Machine-learning estimates, not calculations

crystal, space group, system, method, result
4H-SiC, -, F in an interstitial position neighboring a C vacancy defect, ML-predicted HSE06, binding energy (positive if they attract) (Fermi level at mid-gap) 2.82 eV
HfZrO4, Pc, "N on O's site next to a vacancy of Zr, an ordered alloy", surrogate HSE06, binding energy (positive if they attract) (between neutral defects) 4.79 eV
monoclinic HfO₂, -, N in an interstitial position neighboring F in an interstitial position, ML-estimated HSE06, binding energy (positive if they attract) (between neutral defects) 2.26 eV
low quartz (SiO₂), -, Y substitutional on Si neighboring a C substitutional on Si, estimated HSE06, binding energy (positive if they attract) (between neutral defects) 1.52 eV
Si, -, Al-vacancy complex, surrogate HSE06, binding energy (positive if they attract) (Al_Si(-1) + v_Si(-1) → Al_Si–v_Si(-2)) 0.83 eV